Estimates for ideal, clean interfaces

At the surrogate r2SCAN+rVV10 level, R-3m PdCoO2(01-15) on P-3m1 Sb2Te(0001) shows a work of separation of 1.79 J/m².

At the surrogate r2SCAN+rVV10 level, a film of oP₁₀-CrB₄(101) on tetragonal NbP(001) shows a work of separation of 4.56 J/m².

At the surrogate r2SCAN+rVV10 level, a film of tetragonal Ti₅Te₄(110) on cubic PdCu₃(100) shows a work of separation of 1.75 J/m².

At the surrogate r2SCAN+rVV10 level, a film of cubic Co₂MnGa(110) on hexagonal Ho(0001) shows a work of separation of 3.41 J/m².